formula, functional, interface energy [J/m²]
Sc2Pt/AlGaN2(0001), ML-DFT-r2SCAN, -0.70